Learned estimates of DFT results.

ML-r²SCAN predicts that YSc₂Co₁₂Ge₃ (space group Ama2) has an estimated energy band gap of 0.00 eV.